# Predictions of a model fitted to DFT for materials that may not exist (not simulated directly)

With ML-r²SCAN, we obtain for a ScAs/GaN(101̄0) stack an energy per unit interface area of 1.24 J m-2.